A machine-learned model estimated all of the following values to approximate the stated functional; they are not calculations or measurements. Some random noise has been added.

With exchange and correlation described by ML-r2SCAN, the segregation energy (dopant energy at the best interface site minus that inside the semiconductor) for substitutional Be on the Si site at the interface of VRh3 on SiGe(001) (remark: an idealized interface) is -1.11 eV.
Modelling Al occupying one Ge site immediately neighbouring substitutional Na on the Si site in SiGe, ordered as zinc blende (the real alloy is random) (remark: all defects neutral) with ML-HSE06, one finds that the defect-defect binding energy is 1.15 eV.
If you need the segregation energy (final minus initial energy as the dopant leaves the semiconductor interior for the best interface site) for a single Ag interstitial at the boundary between SiGe(110) and a film of NbSi2 (remark: an idealized interface), ML-r2SCAN gives about -2.1 eV.
Applied to an extra Ag atom between lattice sites at the interface that Si(001) forms with amorphous Al0.6Si0.4O1.7 (remark: an idealized interface; a learned potential made the glass), ML-r2SCAN gives the minimum segregation energy (interface minus semiconductor interior, at the most favourable site) as -1.4 eV.
ML-r2SCAN | a substitutional Zn atom where HfN meets Si(001) (remark: an idealized interface) | energy of segregation (dopant at the optimal interface site minus dopant in the semiconductor) | about -1.4 eV
With the ML-r2SCAN functional, the work of separation for a layer of Rh(111) on a substrate of ZnO(10-10) (wurtzite structure) with P at an areal density of 10.9 nm^-2 sandwiched between them (remark: not checked against measurements) works out to 0.5 J/m2.
